monoclinic KRb₃Be₁₂Zn₄As₁₂ in C2/c by ML-r2SCAN shifted to the HSE06 gap → direct absorption coefficient at 589 nm 1 per μm
hexagonal Al₅C₃P in P6₃/mmc by ML-r2SCAN → e⁻ polaron eff. mass 0.38 m₀
(TeO)(IF5)(TeO3) in P-1 by ML-r2SCAN+rVV10 shifted to the HSE06 gap → direct absorption coefficient at 589 nm 0 per μm
trigonal Sr₃Bi₂MnO₉ in P3̄m1 by ML-r2SCAN+U → ρλ 72 ×10⁻¹⁶ Ω m²